Within ML-r²SCAN+rVV10, trigonal Al5Ga8Te22Y3 in P3, no. 143 (at T = 300 K) is found to have a lattice heat conductivity of 1.50 W/m·K.

Within ML-DFT-r2SCAN, cubic Al8As7P in F-43m, no. 216 (at T = 300 K) is found to have a lattice heat conductivity of 65 W/m·K.

Hg2Co3BiS8 in C2/c (at 300 K) was studied in ML-DFT-r2SCAN, where its lattice heat conductivity equals 2.51 W/m·K.

Within ML-r²SCAN+rVV10, triclinic BBiS5Sr2 in P-1, no. 2 (at T = 300 K) is found to have a lattice heat conductivity of 0.94 W/m·K.

orthorhombic ClHoO3S in Pnma, no. 62 (at T = 300 K) was studied in ML-DFT-r2SCAN, where its lattice heat conductivity equals 2.01 W/m·K.

Within ML-r²SCAN+U, rhombohedral AlInMnO5 in R3, no. 146 (at T = 300 K) is found to have a lattice heat conductivity of 11.9 W/m·K.

monoclinic CaGeO6Sr2 in P2_1/c, no. 14 (at T = 300 K) was studied in ML-DFT-r2SCAN, where its lattice heat conductivity equals 2.64 W/m·K.

Sr6P2Te3 in I4/mmm (at 300 K) was studied in ML-r²SCAN+rVV10, where its lattice heat conductivity equals 2.04 W/m·K.

Within ML-r²SCAN+U, orthorhombic AlLaMnO5 in Pbam, no. 55 (at T = 300 K) is found to have a lattice heat conductivity of 12.0 W/m·K.

Within ML-r²SCAN+U, Ba3NiO4 in R-3 (at 300 K) is found to have a lattice heat conductivity of 1.81 W/m·K.

SiSnTe in Pnna (at 300 K) was studied in ML-r²SCAN+rVV10, where its lattice heat conductivity equals 3.31 W/m·K.

triclinic BiLaS5Sr2 in P1, no. 1 (at T = 300 K) was studied in ML-r²SCAN+rVV10, where its lattice heat conductivity equals 1.16 W/m·K.

Within ML-r²SCAN+rVV10, orthorhombic CoCsSe3Y in Cmcm, no. 63 (at T = 300 K) is found to have a lattice heat conductivity of 1.85 W/m·K.

tetragonal Ba2O6ScTa in I4/m, no. 87 (at T = 300 K) was studied in ML-DFT-r2SCAN, where its lattice heat conductivity equals 4.5 W/m·K.

Within ML-DFT-r2SCAN, cubic Ba2GaO6Sb in Fm-3m, no. 225 (at T = 300 K) is found to have a lattice heat conductivity of 7.1 W/m·K.

Within ML-DFT-r2SCAN, monoclinic BaF7Nb in P2_1/m, no. 11 (at T = 300 K) is found to have a lattice heat conductivity of 0.85 W/m·K.

CsHAuCl2 in I4/mmm (at 300 K) was studied in ML-r²SCAN+rVV10, where its lattice heat conductivity equals 0.70 W/m·K.

tetragonal Co2GaNb2Sb in I-42d, no. 122 (at T = 300 K) was studied in ML-DFT-r2SCAN, where its lattice heat conductivity equals 18.3 W/m·K.

Within ML-DFT-r2SCAN, Ti2ZrNi4Bi2Sb2 in C2/c (at 300 K) is found to have a lattice heat conductivity of 5.9 W/m·K.

TlCuHfSe3 in Pnma (at 300 K) was studied in ML-r²SCAN+rVV10, where its lattice heat conductivity equals 0.78 W/m·K.

Within ML-r²SCAN+U+rVV10, rhombohedral Cl2Mn in R-3m, no. 166 (at T = 300 K) is found to have a lattice heat conductivity of 4.1 W/m·K.

Within ML-DFT-r2SCAN, LaTeO4 in C2/c (at 300 K) is found to have a lattice heat conductivity of 2.87 W/m·K.

Within ML-r²SCAN+rVV10, triclinic Br10PdY6 in P-1, no. 2 (at T = 300 K) is found to have a lattice heat conductivity of 0.83 W/m·K.

tetragonal AsCaFMg in P4/nmm, no. 129 (at T = 300 K) was studied in ML-DFT-r2SCAN, where its lattice heat conductivity equals 4.0 W/m·K.

Within ML-r²SCAN+U, orthorhombic CrMnO8Sr3Y in Amm2, no. 38 (at T = 300 K) is found to have a lattice heat conductivity of 5.8 W/m·K.

cubic LiRb2Se4V in Pm-3m, no. 221 (at T = 300 K) was studied in ML-r²SCAN+rVV10, where its lattice heat conductivity equals 0.60 W/m·K.

LaF3 in P-3c1 (at 300 K) was studied in ML-DFT-r2SCAN, where its lattice heat conductivity equals 1.64 W/m·K.

Within ML-r²SCAN+U, monoclinic MnPtS6Sb in C2/c, no. 15 (at T = 300 K) is found to have a lattice heat conductivity of 10.8 W/m·K.

tetragonal CeTe4V in I4_1/amd, no. 141 (at T = 300 K) was studied in ML-r²SCAN+U, where its lattice heat conductivity equals 1.58 W/m·K.

orthorhombic Mg3Nb2O8 in Cmce, no. 64 (at T = 300 K) was studied in ML-DFT-r2SCAN, where its lattice heat conductivity equals 9.0 W/m·K.

ScVRh2Sb2 in Pmn21 (at 300 K) was studied in ML-DFT-r2SCAN, where its lattice heat conductivity equals 9.8 W/m·K.

monoclinic CuMoS2 in P2_1/c, no. 14 (at T = 300 K) was studied in ML-r²SCAN+rVV10, where its lattice heat conductivity equals 2.68 W/m·K.